README: all listed values are machine-learned estimates of what the stated method would give and should not be cited as calculations or measurements. Some random noise has been added.

Based on ML-predicted hybrid DFT (HSE06), the association energy (neutral pair from neutral constituents, > 0 is attractive) for a substitutional Ru atom adjacent to Fe in an interstitial position in Si is estimated at 1.68 eV.
When a pair made of the tantalum interstitial and substitutional beryllium on the titanium site in antiferrodistortive SrTiO₃ is treated with ML-predicted hybrid DFT (HSE06), the binding energy (positive if they attract) (between neutral defects) is 8.2 eV.
The ML-predicted hybrid DFT (HSE06) prediction for the complex binding energy for neutral defects (energy released on pairing) of Sb$_{\mathrm{O}}$-Zn$_{\mathrm{i}}$ in tetragonal stannous oxide is 1.32 eV.
For substitutional Mn next to substitutional Mg ($\mathrm{Mn_{Ge}}$–$\mathrm{Mg_{Ge}}$) in α-germanium, we find the ML-predicted hybrid DFT (HSE06) E$_{b}$ for neutral pair from neutral constituents (isolated defects minus complex) to be about 0.43 eV.
For a system consisting of Au(001)/OsO2(110) (rutile structure) with 6.2e14 P atoms per square centimetre between film and substrate (remark: this method has passed no lab check, and failed one on pairs that react), the ML-predicted r2SCAN+rVV10 relaxed work of separation (impurity left on the energetically preferred surface) is 1.7 J/m2.
